Machine-learning estimates, not calculations

Crystal, Case, Method, Remark, Position of the +2/0 level above the VBM [eV]
monoclinic ZrO2, nearest-neighbour configuration of an extra Na atom between lattice sites and As substituting for Zr, ML-HSE06, shallow levels aren't counted, 2.98